Estimates for ideal, clean interfaces

Crystal & Method & Remark & W$_{sep}$ [J m⁻²] \\
\hline
Pm-3m TmMg(110) on Pm-3m ErMg(111) & surrogate r2SCAN+rVV10 & - & 2.06 \\
Sc(0001)/WO$_{3}$($\bar{1}$01) & surrogate r2SCAN+rVV10 & this method failed a lab check: a work of adhesion's change between two substrates & 2.71 \\
cubic CdS(100)/LiH(100) interface & surrogate r2SCAN+rVV10 & - & 0.54 \\
Co$_{2}$Si(100)/V$_{3}$Sb(110) interface & surrogate r2SCAN+rVV10 & - & 5.93 \\
R-3m PtCoO2(01-12) on Pmmn Cu3Al(100) & surrogate r2SCAN+rVV10 & - & 2.46 \\
ZnF$_{2}$(100)/Li$_{2}$S(110) interface & surrogate r2SCAN+rVV10 & - & 1.26 \\
Ru$_{2}$B$_{3}$(10$\bar{1}$0)/Mo$_{3}$B$_{2}$(100) interface & surrogate r2SCAN+rVV10 & - & 5.11 \\
PtSn(10$\bar{1}$0)/SrMnO$_{3}$(100) interface & surrogate r2SCAN+rVV10 & this method failed a lab check: work of separation & 1.79 \\
Nb$_{2}$GaC(0001)/α-W(100) interface & surrogate r2SCAN+rVV10 & - & 5.31 \\
RbLaO$_{2}$(10$\bar{1}$4)/TiS$_{3}$(001) interface & surrogate r2SCAN+rVV10 & - & 0.55 \\
CuS$_{2}$(100)/In(001) interface & surrogate r2SCAN+rVV10 & - & 0.87 \\
P6322 Ni3N(0001) on R-3m Bi(01-12) & surrogate r2SCAN+rVV10 & - & 2.46 \\
Fm-3m CsH(100) on Pca21 HfO2(100) & surrogate r2SCAN+rVV10 & - & 0.7 \\
Fe$_{3}$O$_{4}$(100)/tetragonal HfO$_{2}$(001) interface & surrogate r2SCAN+rVV10 & this method failed a lab check: work of separation & 1.21 \\
TiRu(111)/HoRh(111) interface & surrogate r2SCAN+rVV10 & - & 4.07 \\
P-3m1 Co2AlSi2(0001) on Pm-3m LaSn3(100) & surrogate r2SCAN+rVV10 & - & 2.08 \\
Ta$_{2}$GaC(0001)/Nd$_{2}$O$_{2}$Te(103) interface & surrogate r2SCAN+rVV10 & this method failed a lab check: work of separation & 1.97 \\
Nb$_{4}$N$_{5}$(100)/Ir(111) interface & surrogate r2SCAN+rVV10 & - & 3.22 \\
TlCl(110)/Cu$_{2}$CdSnS$_{4}$(001) interface & surrogate r2SCAN+rVV10 & - & 0.46 \\
Pt$_{3}$Sn(111)/VN(110) & surrogate r2SCAN+rVV10 & this method has passed no lab check, and failed one on pairs that react & 2.8 \\
FeAl$_{6}$(100)/ZrCoBi(110) interface & surrogate r2SCAN+rVV10 & this method failed a lab check: work of separation & 2.51 \\
LuMg(100)/CaMoO$_{4}$(101) interface & surrogate r2SCAN+rVV10 & this method failed a lab check: work of separation & 2.33 \\
Fm-3m LaS(100) on P4/mmm CuAu(110) & surrogate r2SCAN+rVV10 & - & 1.91 \\
P63/mmc Mg(0001) on P63mc GaN(0001)A & surrogate r2SCAN+rVV10 & this method failed a lab check: work of separation & 2.67 \\
Cu$_{3}$Au(111)/YPO$_{4}$(100) & surrogate r2SCAN+rVV10 & this method failed a lab check: a work of adhesion's change between two substrates & 0.73 \\
R-3c Al6Ge5(10-11) on Pnma LaInO3(110) & surrogate r2SCAN+rVV10 & - & 1.82 \\
Im-3m Mo(111) on Cmcm BaZnOS(001) & surrogate r2SCAN+rVV10 & this method failed a lab check: work of separation & 1.23 \\
Nb$_{3}$B$_{2}$(100)/Ag$_{2}$SeO$_{4}$(001) interface & surrogate r2SCAN+rVV10 & this method failed a lab check: work of separation & 4.21 \\
Fm-3m Ag(110) on Cmce Ga(001) & surrogate r2SCAN+rVV10 & - & 1.61 \\
Ba(110) on MoB2(10−14) (rhombohedral MoB2 structure) & surrogate r2SCAN+rVV10 & this method has passed no lab check, and failed one on pairs that react & 2.11 \\
Nb$_{4}$AlC$_{3}$(0001)/CaMg$_{2}$As$_{2}$(0001) interface & surrogate r2SCAN+rVV10 & this method failed a lab check: work of separation & 1.82 \\
Fm-3m Co(100) on P-6m2 TaN(11-20) & surrogate r2SCAN+rVV10 & - & 3.97 \\